Task: estimate the ML-r²SCAN result for titanium containing dissolved beryllium at 800 kelvin.
Answer: free energy of segregation to grain boundaries -0.38 eV

Q: What does ML-r²SCAN give for C in Ru at 600 K?
A: The free energy of segregation to grain boundaries is -1.07 eV.

Q: What does ML-r²SCAN give for Mo in Al at 650 K?
A: The free energy of segregation to grain boundaries is -0.34 eV.

Task: estimate the ML-r²SCAN result for Te in Ni at 900 K.
Answer: free energy of segregation to grain boundaries -0.91 eV

Task: estimate the ML-r²SCAN result for rhodium containing dissolved cobalt at 650 kelvin.
Answer: free energy of segregation to grain boundaries -0.18 eV

Q: What does ML-r²SCAN give for cobalt containing dissolved cadmium at 550 kelvin?
A: The free energy of segregation to grain boundaries is -0.68 eV.

Q: What does ML-r²SCAN give for Cl in Al at 850 K?
A: The free energy of segregation to grain boundaries is -1.39 eV.

Q: What does ML-r²SCAN give for K in Ag at 500 K?
A: The free energy of segregation to grain boundaries is -0.86 eV.